Machine-learning estimates, not calculations

We ran ML-r2SCAN+rVV10 on Al(001) on top of Nb-terminated NbB2(0001) (remark: this method has passed no lab check, and failed one on pairs that react) and found that its work of separation (WoS) is 4.4 J/m².
We ran ML-r2SCAN+rVV10 on VIr3(100)/V2AlC(0001) and found that its work of interfacial separation is 6.3 J/m².
When TlSbTe2(11-20)/InF3(10-14) is calculated with ML-r2SCAN+rVV10, the work of interfacial separation is 0.7 J/m².
We ran ML-r2SCAN+rVV10 on TiAl(101)/Ca3VN3(010) (remark: this method failed a lab check: work of separation) and found that its work of interfacial separation is 1.9 J/m².
When P63/mmc CuScO2(11-20) on Pnma CaSnO3(010) is calculated with ML-r2SCAN+rVV10, the work of interfacial separation is 1.8 J/m².
We ran ML-r2SCAN+rVV10 on Pb(001) on top of C-terminated W2C(110) (remark: this method has passed no lab check, and failed one on pairs that react) and found that its work of separation (WoS) is 1.4 J/m².
We ran ML-r2SCAN+rVV10 on Y(0001) on top of zinc blende-structured BN(110) (remark: this method failed its lab check) and found that its work of separation (WoS) is 2.1 J/m².
We ran ML-r2SCAN+rVV10 on Mo(100)/Bi(0001) and found that its work of interfacial separation is 2.6 J/m².
When Pt6Si5(001)/Ba2BiSbO6(10-14) is calculated with ML-r2SCAN+rVV10 (remark: this method failed a lab check: work of separation), the work of interfacial separation is 1.6 J/m².
We ran ML-r2SCAN+rVV10 on Nb3Te(110)/Cu2ZnSnS4(100) (remark: this method failed a lab check: work of separation) and found that its work of interfacial separation is 3.7 J/m².
We ran ML-r2SCAN+rVV10 on Ir3Ge7(100)/Ca(100) and found that its work of interfacial separation is 2.3 J/m².
When Cd(0001) on top of NbB(010) is calculated with ML-r2SCAN+rVV10 (remark: this method has passed no lab check, and failed one on pairs that react), the work of separation (WoS) is 2.6 J/m².
When P-421m BaS3(001) on Pmn21 AgCd2GaS4(100) is calculated with ML-r2SCAN+rVV10, the work of interfacial separation is 0.7 J/m².
We ran ML-r2SCAN+rVV10 on Pm-3m VTc(110) on Pm-3m SrTiO3(100) (remark: this method failed a lab check: work of separation) and found that its work of interfacial separation is 2.2 J/m².
When Y2C3(100)/BiInO3(110) is calculated with ML-r2SCAN+rVV10 (remark: this method failed a lab check: work of separation), the work of interfacial separation is 2.1 J/m².
We ran ML-r2SCAN+rVV10 on CsPbCl3(110)/SrTa2O6(001) and found that its work of interfacial separation is 0.6 J/m².
We ran ML-r2SCAN+rVV10 on Fm-3m Ag(111) on P6/mmm VB2(10-12) and found that its work of interfacial separation is 2.4 J/m².
When MoB2(10-11)/CsF(100) is calculated with ML-r2SCAN+rVV10 (remark: this method failed a lab check: work of separation), the work of interfacial separation is 0.4 J/m².
We ran ML-r2SCAN+rVV10 on YCu5(0001)/Ba5Ta4O15(0001) (remark: this method failed a lab check: work of separation) and found that its work of interfacial separation is 1 J/m².
When MgSiN2(010)/ZnGeN2(010) is calculated with ML-r2SCAN+rVV10, the work of interfacial separation is 4.3 J/m².
We ran ML-r2SCAN+rVV10 on Fd-3m LaMg2(111) on P63/mmc Ti2GaC(0001) and found that its work of interfacial separation is 2.9 J/m².
When Zr2InN(0001)/LaZn5(11-21) is calculated with ML-r2SCAN+rVV10, the work of interfacial separation is 3 J/m².
When Zn(0001) on top of BaSO4(100) is calculated with ML-r2SCAN+rVV10 (remark: this method failed a lab check: a work of adhesion's change between two substrates), the work of separation (WoS) is 0.3 J/m².
We ran ML-r2SCAN+rVV10 on P63/mmc Ru(10-10) on P63/mmc Ta2GaC(0001) and found that its work of interfacial separation is 6.3 J/m².
We ran ML-r2SCAN+rVV10 on LaSn3(110)/Ge(100) (remark: this method failed a lab check: work of separation) and found that its work of interfacial separation is 1.6 J/m².
When Nb3B2(110)/Zr(0001) is calculated with ML-r2SCAN+rVV10, the work of interfacial separation is 5.1 J/m².
We ran ML-r2SCAN+rVV10 on Al(111)/LaZn5(11-21) and found that its work of interfacial separation is 2 J/m².
We ran ML-r2SCAN+rVV10 on P-421c Pd4Se(100) on F-43m NiMnSb(110) and found that its work of interfacial separation is 3.2 J/m².
When Ta2C(01-11)/ScPd3(111) is calculated with ML-r2SCAN+rVV10, the work of interfacial separation is 3.4 J/m².
We ran ML-r2SCAN+rVV10 on Na(110) on NbSi2(11−21) (C40 structure) (remark: this method has passed no lab check, and failed one on pairs that react) and found that its work of separation (WoS) is 1.3 J/m².
We ran ML-r2SCAN+rVV10 on Nb5Si3(110)/monoclinic MoO2(10-1) and found that its work of interfacial separation is 3.1 J/m².
When Ce(001) on Mo-ended Mo3Si(110) (A15 structure) is calculated with ML-r2SCAN+rVV10 (remark: this method has passed no lab check, and failed one on pairs that react), the work of separation (WoS) is 3.9 J/m².